Estimated by a model fitted to DFT

Task: estimate the ML-estimated r2SCAN+rVV10 result for TiSe(101̄0) (P6₃/mmc)/InF₃(101̄4) (R3̄c) (remark: this method failed a lab check: work of separation).
Answer: work of separation 1.46 J/m²

Q: What does ML-estimated r2SCAN+rVV10 give for SrAg₅(0001) (P6/mmm)/Hf(101̄0) (P6₃/mmc)?
A: The work of separation is 2.79 J/m².

Q: What does ML-estimated r2SCAN+rVV10 give for Cu₂CdSnS₄(001) (I4̄2m)/CaHI(001) (P4/nmm)?
A: The work of separation is 0.31 J/m².

Q: What does ML-estimated r2SCAN+rVV10 give for I4/mmm VNi3(101) on P42/mnm MgH2(110) (remark: this method failed a lab check: work of separation)?
A: The work of separation is 2.84 J/m².

Q: What does ML-estimated r2SCAN+rVV10 give for Pmmn Cu3Sn(001) on I-42d CuInS2(101) (remark: this method failed a lab check: work of separation)?
A: The work of separation is 0.86 J/m².

Task: estimate the ML-estimated r2SCAN+rVV10 result for HoTe(100) (Fm3̄m)/Mo(110) (Im3̄m).
Answer: work of separation 2.35 J/m²

Task: estimate the ML-estimated r2SCAN+rVV10 result for Ba₃SnO(110) (Pm3̄m)/Pt(111) (Fm3̄m).
Answer: work of separation 2.27 J/m²

Q: What does ML-estimated r2SCAN+rVV10 give for the interface between Al(111) and Li₃PO₄(110) (remark: this method failed a lab check: a work of adhesion's change between two substrates)?
A: The work of separation is 0.55 J/m².

Q: What does ML-estimated r2SCAN+rVV10 give for YbPd(111) (Pm3̄m)/Co(100) (Fm3̄m)?
A: The work of separation is 2.69 J/m².

Task: estimate the ML-estimated r2SCAN+rVV10 result for ZnSiN₂(010) (Pna2₁)/HfO₂(100) (P4₂/nmc).
Answer: work of separation 1.99 J/m²

Q: What does ML-estimated r2SCAN+rVV10 give for Cu₂SnTe₃(101) (Imm2)/CdS(112̄0) (P6₃mc) (remark: this method failed a lab check: work of separation)?
A: The work of separation is 0.46 J/m².

Q: What does ML-estimated r2SCAN+rVV10 give for Pb(001) on NbSi2(0001) (C40 structure) (remark: this method has passed no lab check, and failed one on pairs that react)?
A: The work of separation is 1.59 J/m².

Task: estimate the ML-estimated r2SCAN+rVV10 result for ScPt(110) (Pm3̄m)/Cu₂ZnSiTe₄(110) (I4̄2m) (remark: this method failed a lab check: work of separation).
Answer: work of separation 1.25 J/m²

Task: estimate the ML-estimated r2SCAN+rVV10 result for CdS(110) (F4̄3m)/Lu₂Ti₂O₇(110) (Fd3̄m).
Answer: work of separation 0.5 J/m²

Task: estimate the ML-estimated r2SCAN+rVV10 result for Ba₃V₂O₈(0001) (R3̄m)/AlAs(110) (F4̄3m).
Answer: work of separation 0.39 J/m²

Q: What does ML-estimated r2SCAN+rVV10 give for Fe₂B(101) (I4/mcm)/CrB(111) (Cmcm)?
A: The work of separation is 6.05 J/m².

Task: estimate the ML-estimated r2SCAN+rVV10 result for I4/mmm NbPd3(001) on I4/mcm Ir3Si(101).
Answer: work of separation 5.33 J/m²

Q: What does ML-estimated r2SCAN+rVV10 give for MoSi₂(001) (I4/mmm)/Fe₂B(001) (I4/mcm)?
A: The work of separation is 4.61 J/m².

Task: estimate the ML-estimated r2SCAN+rVV10 result for Sr₂Nb₅O₉(001) (P4/mmm)/YGe₃(001) (Cmcm).
Answer: work of separation 1.26 J/m²

Q: What does ML-estimated r2SCAN+rVV10 give for Pt₃Si(101̄) (C2/m)/NbRh₃(100) (Pm3̄m)?
A: The work of separation is 4.38 J/m².

Q: What does ML-estimated r2SCAN+rVV10 give for Ta₂C(011̄1) (P3̄m1)/MgH₂(101) (P4₂/mnm) (remark: this method failed a lab check: work of separation)?
A: The work of separation is 2.11 J/m².

Q: What does ML-estimated r2SCAN+rVV10 give for CaMoO₄(101) (I4₁/a)/CaUO₄(011̄2) (R3̄m)?
A: The work of separation is 0.7 J/m².

Q: What does ML-estimated r2SCAN+rVV10 give for Ra(100) (Im3̄m)/Ba₃GeO(010) (Pnma) (remark: this method failed a lab check: work of separation)?
A: The work of separation is 0.69 J/m².

Task: estimate the ML-estimated r2SCAN+rVV10 result for Ta₂Si(112) (I4/mcm)/NbGe₂(0001) (P6₂22).
Answer: work of separation 3.82 J/m²

Task: estimate the ML-estimated r2SCAN+rVV10 result for Cmcm HfGe2(010) on Immm V3B4(001).
Answer: work of separation 3.91 J/m²

Q: What does ML-estimated r2SCAN+rVV10 give for Be(101̄1) (P6₃/mmc)/AlAs(110) (F4̄3m) (remark: this method failed a lab check: work of separation)?
A: The work of separation is 1.44 J/m².

Task: estimate the ML-estimated r2SCAN+rVV10 result for F-43m InP(100) on I-42m Cu2ZnGeS4(001).
Answer: work of separation 0.93 J/m²

Task: estimate the ML-estimated r2SCAN+rVV10 result for TaB(111) (Cmcm)/Ti₃Al(202̄1) (P6₃/mmc).
Answer: work of separation 4.6 J/m²

Task: estimate the ML-estimated r2SCAN+rVV10 result for Ti₅Al₂C₃(0001) (R3̄m)/CaMg₂Bi₂(0001) (P3̄m1) (remark: this method failed a lab check: work of separation).
Answer: work of separation 2.23 J/m²

Task: estimate the ML-estimated r2SCAN+rVV10 result for Fm-3m TaN(100) on P63/mmc GaS(0001) (remark: this method failed a lab check: work of separation).
Answer: work of separation 0.99 J/m²

Q: What does ML-estimated r2SCAN+rVV10 give for P6/mmm ScB2(11-20) on Fm-3m Li2Se(111) (remark: this method failed a lab check: work of separation)?
A: The work of separation is 1.03 J/m².

Task: estimate the ML-estimated r2SCAN+rVV10 result for the interface between Ir(111) and Ca-terminated CaTiO₃(010) (remark: this method failed a lab check: a work of adhesion's change between two substrates).
Answer: work of separation 1.22 J/m²